Formula  Space group  System  Method  Remark  Result
manganese(II) telluride  P6₃/mmc  substitutional Sb on the Te site (Sb_Te)  ML-DD-RSH-CAM  further charges may be stable  trap level Et − Ev (0/-) 0.03 eV
ScV(PO4)2  C2/m  -  ML-r2SCAN+U and HSE06  -  electronic part of the relative permittivity (εel) 3.23
Er₃O₄I  P4/mmm  at 300 K  ML-DFT (r2SCAN)  -  lattice contribution to thermal conductivity in the isotopically pure limit 5.9 W m⁻¹ K⁻¹
NiSO4  Cmcm  -  ML-r2SCAN+U and HSE06  -  ε(0) 6.43